# Approximate values from a learned model for known or invented materials (not simulated directly)

Within ML-HSE06 + spin-orbit coupling, Ga₀.₄₃₇₅Al₀.₅₆₂₅P/Al₀.₈₁₂₅Ga₀.₁₈₇₅As₀.₃₁₂₅P₀.₆₈₇₅ on a (001) GaAs substrate (remark: this method failed a lab check) is found to have a CBM of Al₀.₈₁₂₅Ga₀.₁₈₇₅As₀.₃₁₂₅P₀.₆₈₇₅ relative to Al₀.₅₆₂₅Ga₀.₄₃₇₅P of 0.0 eV. GaSb₀.₃₁₂₅As₀.₆₈₇₅/Al₀.₆₂₅In₀.₃₇₅As on a (110) GaSb substrate was studied in ML-HSE06 + spin-orbit coupling (remark: this method failed a lab check), where its CBM of In₀.₃₇₅Al₀.₆₂₅As relative to GaAs₀.₆₈₇₅Sb₀.₃₁₂₅ equals 0.4 eV. Within ML-HSE06 + spin-orbit coupling, Al₀.₃₁₂₅Ga₀.₆₈₇₅As₀.₈₇₅P₀.₁₂₅/Zn₀.₆₂₅Hg₀.₃₇₅S on a (001) GaAs substrate (remark: this method failed a lab check) is found to have a CBM of Hg₀.₃₇₅Zn₀.₆₂₅S relative to Al₀.₃₁₂₅Ga₀.₆₈₇₅As₀.₈₇₅P₀.₁₂₅ of -0.9 eV. Within ML-HSE06 + spin-orbit coupling, Ga₀.₄₃₇₅In₀.₅₆₂₅As/In₀.₁₂₅Al₀.₅Ga₀.₃₇₅Sb on a (001) In₀.₃₁₂₅Ga₀.₆₈₇₅Sb substrate (remark: this method failed a lab check) is found to have a CBM of In₀.₁₂₅Al₀.₅Ga₀.₃₇₅Sb relative to In₀.₅₆₂₅Ga₀.₄₃₇₅As of 1.3 eV. Within ML-HSE06 + spin-orbit coupling, Ga₀.₅₆₂₅In₀.₄₃₇₅P/In₀.₁₈₇₅Al₀.₇₅Ga₀.₀₆₂₅As on a (001) GaAs substrate (remark: this method failed a lab check) is found to have a CBM of In₀.₁₈₇₅Al₀.₇₅Ga₀.₀₆₂₅As relative to In₀.₄₃₇₅Ga₀.₅₆₂₅P of 0.0 eV. Ge₀.₉₀₆₂₅Si₀.₀₉₃₇₅/In₀.₃₇₅Ga₀.₆₂₅As₀.₃₇₅P₀.₆₂₅ on a (110) GaAs substrate was studied in ML-HSE06 + spin-orbit coupling (remark: this method failed a lab check), where its CBM of In₀.₃₇₅Ga₀.₆₂₅As₀.₃₇₅P₀.₆₂₅ relative to Si₀.₀₉₃₇₅Ge₀.₉₀₆₂₅ equals 0.1 eV. In0.5625Ga0.4375As/In0.4375Al0.5625As0.4375P0.5625 on In0.375Al0.625As(001) was studied in ML-HSE06 + spin-orbit coupling (remark: this method failed a lab check), where its CBM of In₀.₄₃₇₅Al₀.₅₆₂₅As₀.₄₃₇₅P₀.₅₆₂₅ relative to In₀.₅₆₂₅Ga₀.₄₃₇₅As equals 0.7 eV. Within ML-HSE06 + spin-orbit coupling, Al₀.₁₂₅In₀.₈₇₅P/Al₀.₅₆₂₅In₀.₄₃₇₅As on a (110) Ge substrate (remark: this method failed a lab check) is found to have a CBM of In₀.₄₃₇₅Al₀.₅₆₂₅As relative to In₀.₈₇₅Al₀.₁₂₅P of 0.1 eV. Within ML-HSE06 + spin-orbit coupling, gallium antimonide/In₀.₈₇₅Ga₀.₁₂₅As₀.₆₈₇₅P₀.₃₁₂₅ on a (001) Al₀.₈₇₅Ga₀.₁₂₅Sb substrate (remark: this method failed a lab check) is found to have a CBM of In₀.₈₇₅Ga₀.₁₂₅As₀.₆₈₇₅P₀.₃₁₂₅ relative to GaSb of -0.7 eV. AlP₀.₂₅As₀.₇₅/Ga₀.₁₂₅Al₀.₈₇₅Sb on a (001) In₀.₉₆Ga₀.₀₄P substrate was studied in ML-HSE06 + spin-orbit coupling (remark: this method failed a lab check), where its CBM of Al₀.₈₇₅Ga₀.₁₂₅Sb relative to AlAs₀.₇₅P₀.₂₅ equals 0.4 eV. Ga₀.₀₆₂₅In₀.₉₃₇₅As/Al₀.₅In₀.₅As on a (001) InP substrate was studied in ML-HSE06 + spin-orbit coupling (remark: this method failed a lab check), where its CBM of In₀.₅Al₀.₅As relative to In₀.₉₃₇₅Ga₀.₀₆₂₅As equals 0.7 eV. Within ML-HSE06 + spin-orbit coupling, gallium arsenide/AlAs₀.₈₁₂₅P₀.₀₆₂₅Sb₀.₁₂₅ on a (001) GaAs substrate (remark: this method failed a lab check) is found to have a CBM of AlAs₀.₈₁₂₅P₀.₀₆₂₅Sb₀.₁₂₅ relative to GaAs of 0.0 eV. GaP₀.₄₃₇₅As₀.₅₆₂₅/GaSb₀.₉₃₇₅As₀.₀₆₂₅ on a (001) In₀.₃₁₂₅Ga₀.₆₈₇₅As substrate was studied in ML-HSE06 + spin-orbit coupling (remark: this method failed a lab check), where its CBM of GaAs₀.₀₆₂₅Sb₀.₉₃₇₅ relative to GaAs₀.₅₆₂₅P₀.₄₃₇₅ equals 0.3 eV. Within ML-HSE06 + spin-orbit coupling, GaSb₀.₃₁₂₅As₀.₆₈₇₅/Ga₀.₆₂₅In₀.₃₇₅As on a (001) AlAs₀.₈₇₅Sb₀.₁₂₅ substrate (remark: this method failed a lab check) is found to have a CBM of In₀.₃₇₅Ga₀.₆₂₅As relative to GaAs₀.₆₈₇₅Sb₀.₃₁₂₅ of -0.4 eV. Zn0.25Mg0.75Se/In0.625Ga0.375As0.5P0.5 on MgS0.3125Se0.6875(001) was studied in ML-HSE06 + spin-orbit coupling (remark: this method failed a lab check), where its CBM of In₀.₆₂₅Ga₀.₃₇₅As₀.₅P₀.₅ relative to Zn₀.₂₅Mg₀.₇₅Se equals -0.7 eV. gallium antimonide/Al₀.₃₇₅Ga₀.₆₂₅As₀.₂₅Sb₀.₇₅ on a (001) GaSb substrate was studied in ML-HSE06 + spin-orbit coupling (remark: this method failed a lab check), where its CBM of Al₀.₃₇₅Ga₀.₆₂₅As₀.₂₅Sb₀.₇₅ relative to GaSb equals 0.1 eV. AlAs0.25P0.75/In0.0625Al0.4375Ga0.5As on GaAs(110) was studied in ML-HSE06 + spin-orbit coupling (remark: this method failed a lab check), where its CBM of In₀.₀₆₂₅Al₀.₄₃₇₅Ga₀.₅As relative to AlAs₀.₂₅P₀.₇₅ equals 0.5 eV. Within ML-HSE06 + spin-orbit coupling, Cd₀.₈₁₂₅Zn₀.₁₈₇₅Se/In₀.₂₅Al₀.₇₅As₀.₁₈₇₅Sb₀.₈₁₂₅ on a (001) InP substrate (remark: this method failed a lab check) is found to have a CBM of In₀.₂₅Al₀.₇₅As₀.₁₈₇₅Sb₀.₈₁₂₅ relative to Zn₀.₁₈₇₅Cd₀.₈₁₂₅Se of 1.0 eV. Within ML-HSE06 + spin-orbit coupling, Al₀.₂₅In₀.₇₅As/Al₀.₁₈₇₅In₀.₈₁₂₅P on a (110) InP substrate (remark: this method failed a lab check) is found to have a CBM of In₀.₈₁₂₅Al₀.₁₈₇₅P relative to In₀.₇₅Al₀.₂₅As of 0.2 eV. Within ML-HSE06 + spin-orbit coupling, In₀.₁₈₇₅Ga₀.₈₁₂₅As₀.₃₁₂₅Sb₀.₆₈₇₅/In₀.₅₆₂₅Ga₀.₄₃₇₅P₀.₃₇₅Sb₀.₆₂₅ on a (001) InP₀.₅₆₂₅Sb₀.₄₃₇₅ substrate (remark: this method failed a lab check) is found to have a CBM of In₀.₅₆₂₅Ga₀.₄₃₇₅P₀.₃₇₅Sb₀.₆₂₅ relative to In₀.₁₈₇₅Ga₀.₈₁₂₅As₀.₃₁₂₅Sb₀.₆₈₇₅ of 0.1 eV. InSb₀.₄₃₇₅P₀.₅₆₂₅/Al₀.₅In₀.₅As on a (001) InAs substrate was studied in ML-HSE06 + spin-orbit coupling (remark: this method failed a lab check), where its CBM of In₀.₅Al₀.₅As relative to InP₀.₅₆₂₅Sb₀.₄₃₇₅ equals 0.1 eV. Within ML-HSE06 + spin-orbit coupling, Al₀.₇₅Ga₀.₂₅As₀.₃₁₂₅P₀.₆₈₇₅/GaP₀.₁₈₇₅As₀.₈₁₂₅ on a (110) Al₀.₈₁₂₅Ga₀.₁₈₇₅As substrate (remark: this method failed a lab check) is found to have a CBM of GaAs₀.₈₁₂₅P₀.₁₈₇₅ relative to Al₀.₇₅Ga₀.₂₅As₀.₃₁₂₅P₀.₆₈₇₅ of 0.0 eV. Within ML-HSE06 + spin-orbit coupling, In₀.₂₅Al₀.₁₂₅Ga₀.₆₂₅N/aluminum nitride on a (0001) In₀.₃₇₅Ga₀.₆₂₅N substrate (remark: this method failed a lab check) is found to have a CBM of AlN relative to In₀.₂₅Al₀.₁₂₅Ga₀.₆₂₅N of 1.6 eV. In₀.₇₅Al₀.₂₅P₀.₇₅Sb₀.₂₅/Hg₀.₂₅Zn₀.₂₅Cd₀.₁₈₇₅Mg₀.₃₁₂₅Se on a (001) InAs substrate was studied in ML-HSE06 + spin-orbit coupling (remark: this method failed a lab check), where its CBM of Hg₀.₂₅Zn₀.₂₅Cd₀.₁₈₇₅Mg₀.₃₁₂₅Se relative to In₀.₇₅Al₀.₂₅P₀.₇₅Sb₀.₂₅ equals -0.3 eV.